Neural-network predictions for materials that may not exist (not calculations)

| Formula | Theory | Remark | Modulus of elasticity in tension [GPa] |
|---|---|---|---|
| amorphous B₂O₃-Al₂O₃-CaO (27.9 mol% Al₂O₃ and 19.8 mol% CaO, balance B₂O₃) | ML-r2SCAN+rVV10 | a learned potential made the glass | 62 |
| Mg₃₁Ti₂₇Ni₂₂Zr₂₀ glass | ML-r²SCAN | a learned potential made the glass; the modulus is about 15% above a fully relaxed glass's | 72 |
| amorphous Ni72Hf15Si13 oxide | ML-r2SCAN+rVV10 | a learned potential made the glass | 108 |
| amorphous As₄₄Se₂₉Ge₂₇ | ML-r2SCAN+rVV10 | a learned potential made the glass | 29 |
| amorphous Ge14Se56In24Sc6 | ML-r2SCAN+rVV10 | a learned potential made the glass | 33 |
| amorphous TiO₂-Ta₂O₅-SiO₂-WO₃ (28.7 mol% SiO₂, 14.9 mol% Ta₂O₅ and 4.6 mol% WO₃, balance TiO₂) | ML-r2SCAN+rVV10 | a learned potential made the glass | 84 |
| amorphous Zr₀.₃₄Zn₀.₂₅Mg₀.₂₅Si₀.₁₆O₀.₆N₀.₆ | ML-r2SCAN+rVV10 | a learned potential made the glass | 132 |
| amorphous Ga₂O₃-TiO₂ (37 mol% Ga₂O₃, balance TiO₂) | ML-r2SCAN+rVV10 | a learned potential made the glass | 113 |
| amorphous HfO₂-La₂O₃-Ta₂O₅ (15.8 mol% La₂O₃ and 10.8 mol% Ta₂O₅, balance HfO₂) | ML-r2SCAN+rVV10 | a learned potential made the glass | 117 |
| amorphous B₂O₃/Li₂O-doped SiO₂ (15.5 mol% B₂O₃ and 8.7 mol% Li₂O) | ML-r2SCAN+rVV10 | a learned potential made the glass | 54 |
| amorphous Ge30Sb18Se52 | ML-r2SCAN+rVV10 | a learned potential made the glass | 24 |
| amorphous P₂O₅-doped ZrO₂ (8.1 mol% P₂O₅) | ML-r2SCAN+rVV10 | a learned potential made the glass | 120 |
| Bi₅₃Pt₂₆Ir₂₁ glass | ML-r²SCAN | a learned potential made the glass; the modulus is about 15% above a fully relaxed glass's | 51 |
| amorphous Al₂O₃-Y₂O₃-SiO₂-P₂O₅ (13.1 mol% SiO₂, 12.1 mol% Y₂O₃ and 3.7 mol% P₂O₅, balance Al₂O₃) | ML-r2SCAN+rVV10 | a learned potential made the glass | 133 |
| Ta₈₁B₁₂Cr₇ glass | ML-r²SCAN | a learned potential made the glass; the modulus is about 15% above a fully relaxed glass's | 161 |
| amorphous Bi67Se33 | ML-r2SCAN+rVV10 | a learned potential made the glass | 28 |
| Co₅₈B₂₉Fe₉P₄ glass | ML-r²SCAN | a learned potential made the glass; the modulus is about 15% above a fully relaxed glass's | 201 |
| In₈₆Zr₁₄ glass | ML-r2SCAN+rVV10 | a learned potential made the glass | 49 |
| amorphous Se₅₄Te₂₂Si₁₇Ge₇ | ML-r2SCAN+rVV10 | a learned potential made the glass | 14 |
| amorphous Ta₂O₅-Y₂O₃ (30 mol% Y₂O₃, balance Ta₂O₅) | ML-r2SCAN+rVV10 | a learned potential made the glass | 98 |
| Fe₈₂Ti₁₂P₆ glass | ML-r²SCAN | a learned potential made the glass; the modulus is about 15% above a fully relaxed glass's | 138 |
| amorphous Hf₀.₅₆Si₀.₃Ti₀.₁₄O₂ | ML-r2SCAN+rVV10 | a learned potential made the glass | 111 |
| amorphous Zr78Ba22 oxide | ML-r2SCAN+rVV10 | a learned potential made the glass | 100 |
| amorphous Ga₂O₃-SnO₂ (48.5 mol% SnO₂, balance Ga₂O₃) | ML-r2SCAN+rVV10 | a learned potential made the glass | 128 |